Every entry in this file is a machine-learned estimate of what the listed functional would return, not a calculated or measured result. Some random noise has been added.

The value we adopt for the surrogate r²SCAN segregation energy (negative when the best interface site is more stable than a site inside the semiconductor) of Sb on a host lattice site at the interface of Si(001) with an overlayer of Ti (hcp) (remark: an idealized interface) is -0.8 eV.
For interstitial Au next to interstitial Mn in zinc-blende GaSb (F-43m), the binding energy (positive if they attract) (between neutral defects) at the surrogate HSE06 level of theory is about 0.8 eV.
Checked the surrogate HSE06 pair binding energy for a single As atom replacing Te directly beside an added Ta atom on top of the layer in single-layer MoTe2 (remark: all defects neutral) and got 0.36 eV.
According to surrogate HSE06, the interstitial detachment energy (cost of moving the added interstitial far from the cluster, all species neutral) for the vacancy-centred MgV cluster in diamond-cubic Ge after capturing the N_i defect equals 3.4 eV.
